Estimates, from a fitted model

Columns: ML-estimated mean atomic volume [Å³]; ML-estimated modulus of rigidity [GPa]
TiNdNaS₄: 22 21.6
CdHoPd: 21 29.7
CrAs₂: 16.1 83
Li₂H₆PtS₆ [P3̄]: 14.9 10.8
Na3TeNP3O9: 14.3 20.9
SiPb₀.₉₅Ba₀.₀₅O₃: 15.0 33.6
VBiMoO7: 13.8 29.7
AlSrGe₄N₅O₃ [Cmc2₁]: 13.6 61
SmH₅As₃NO₁₀: 11.7 19.2
Nb₄.₇Hf₀.₃Si₃: 16.1 115
EuFO: 13.8 56
In₂Cu₂Hf: 17.7 47.2
CuTb₂CsSe₄: 27 25.0
TeP₄O₂: 21 11.4
BiVO₃: 12.1 67
VCa₂BrO₄: 16.1 28.5